Estimated by a model fitted to DFT

| Formula | Method | Work of separation [J/m²] |
|---|---|---|
| P3112 V6C5(0001) on P6/mmm CoSn(0001) | ML-estimated r2SCAN+rVV10 | 5.26 |